ML-DFT (r2SCAN) predicts that Li6Cl4O (space group Cmcm, No. 63) has an E_form of -2.1 eV atom⁻¹.
ML-hybrid DFT (HSE06) gives the H_i defect in boron phosphide (space group F-43m, No. 216) (remark: further charges may be stable) a (0/−) charge transition level above the VBM of 1.5 eV.